Output of a DFT surrogate for possibly hypothetical materials.

Task: estimate the ML-r2SCAN+U shifted to the HSE06 gap result for BaZnMnF6 (P312).
Answer: refractive index at long wavelengths 1.467

Task: estimate the ML-r2SCAN shifted to the HSE06 gap result for SmY$_{3}$H$_{8}$S$_{2}$ (R$\bar{3}$m).
Answer: refractive index at long wavelengths 2.53